Estimated by a model fitted to DFT

Task: estimate the surrogate r2SCAN+rVV10 result for Na(110) [Im-3m] on top of Pd5B2(100) [C2/c].
Answer: interface separation energy 1.81 J/m²

Q: What does surrogate r2SCAN+rVV10 give for Hf(0001) [P6_3/mmc] on top of ZnTe(111)B [F-43m] (remark: this method failed a lab check: work of separation)?
A: The interface separation energy is 2.08 J/m².

Task: estimate the surrogate r2SCAN+rVV10 result for P63/mmc Ho(10-11) on P-62m TaN(11-20).
Answer: interface separation energy 3.64 J/m²

Q: What does surrogate r2SCAN+rVV10 give for Fm-3m CaTe(100) on Fm-3m MnO(100)?
A: The interface separation energy is 0.59 J/m².

Q: What does surrogate r2SCAN+rVV10 give for Mo3B2(110) [P4/mbm] on top of YPt2(110) [Fd-3m]?
A: The interface separation energy is 4.24 J/m².

Q: What does surrogate r2SCAN+rVV10 give for ThSe(100) [Fm-3m] on top of Cr3C2(101) [Pnma]?
A: The interface separation energy is 3.09 J/m².

Q: What does surrogate r2SCAN+rVV10 give for SrMg(100) [Pm-3m] on top of LaAsTe(101) [Pnma] (remark: this method failed a lab check: work of separation)?
A: The interface separation energy is 1.27 J/m².

Task: estimate the surrogate r2SCAN+rVV10 result for P4/nmm PrOI(001) on F-43m InP(110).
Answer: interface separation energy 0.23 J/m²